Output of a DFT surrogate for real and hypothetical materials:

[ML-r2SCAN with HSE06 band edges] RhSn on top of InGaAs2 (110) (remark: this method failed a lab check): hole barrier height = 0.50 eV
[ML-r2SCAN+rVV10 and r2SCAN] Ca6SSe5 in C2/m: hole–LO-phonon Fröhlich coupling α_h = 1.66
[ML-r2SCAN with HSE06 band edges] indium aluminum nitride (InAl7N8) in Cm, C_N defect (remark: further charges may be stable): donor level (0/+) below E_c = 3.85 eV
[ML-r2SCAN meta-GGA] lead cadmium molybdenum oxide (Pb2CdMoO6) in C2/c: F_vib(600 K) = -112 meV/atom
[ML-r2SCAN meta-GGA] Ca3Lu2O6 in C2/m: estimated direct band gap = 4.21 eV
[ML-r2SCAN+SOC] NaZnF3 in Pnma: r²SCAN energy gap with spin-orbit interaction = 4.78 eV
[ML-r2SCAN meta-GGA] Sr-Sc-Al compound Sr4ScAl5 in P4/mmm: interband ε_2 at 5 eV = 3.55
[ML-DD-RSH-CAM] tungsten sulfide (WS2) in P63/mmc, S_W defect (remark: further charges may be stable): acceptor level (−/0) below E_c = 0.76 eV
[ML-r2SCAN shifted to the HSE06 gap] K3Li2AlGe2S8 in P1: direct optical absorption onset E_onset at 10 μm⁻¹ = 4.45 eV
[ML-r2SCAN meta-GGA] La3LuIn12O24 in P-1: atomization energy per atom = 5.15 eV per atom
[ML-r2SCAN+SOC] Mg5Be7As8 in P-1: magnitude of the conduction-band spin splitting = 0.0 meV
[ML-r2SCAN meta-GGA] TiNi18Ge2SbAs2 in Fmmm: interband ε_2 at 1.25 eV = 46.7
[ML-r2SCAN+SOC] calcium iron gold fluoride (Ca2Fe3AuF16) in Pnnm: valence-band spin splitting = 0.00 meV
[ML-r2SCAN with HSE06 band edges] LuVO4 in I41/amd, W on Lu's site, in the growth that favours it most (remark: further charges may be stable): defect formation energy at the valence band maximum (q = -1) = 7.44 eV
[ML-r2SCAN meta-GGA] MgNb2CS2 in P21: elastic modulus c11 = 283 GPa
[ML-r2SCAN shifted to the HSE06 gap] potassium sodium thallium oxide (K2Na3TlO4) in Pnnm: birefringence Δn at long wavelengths = 0.036
[ML-r2SCAN+rVV10] cadmium bromide (CdBr2) in P4/n: m_e*[001] = 0.35 mₑ
[ML-r2SCAN+SOC] Sn20H36N4O4P2Se4 in P-1: k-linear spin-splitting coefficient of the valence band = 0.0000 eV Å
[ML-r2SCAN meta-GGA] Mg-Zn-Ag-Au compound Mg7Zn8AgAu5 in P-3: total density of states (TDOS) at E_F = 0.285 per eV per atom
[ML-r2SCAN+U and HSE06] LuSeO4 in I4122: highest polar longitudinal optical phonon frequency = 918 cm^-1
[ML-r2SCAN+U] AgCr(AsO4)2 in C2/m: F_vib(600 K) = -38 meV/atom
[ML-r2SCAN meta-GGA] Nd-Hf-Cd compound NdHfCd2 in Cmcm: speed of sound (longitudinal) = 3.45 km/s
[ML-HSE06 hybrid DFT] ZnP2 in Pna21, (010) surface, from the bulk band edges: electron affinity = 3.42 eV
[ML-r2SCAN meta-GGA] strontium platinum technetium nitride (Sr2PtTcN2) in Pmmm: energy width ΔE of the hyperbolic window = 0.844 eV